Rough figures, taken from calculations and perturbed at random

monoclinic HfO2, Ta replacing Hf next to Si replacing Hf / approximate HSE06 / transition level above valence band (+2/+1): 0.66 eV
wurtzite AlN [P63mc], O on N's site / approximate HSE06 / transition level above valence band (+1/-1): 4.86 eV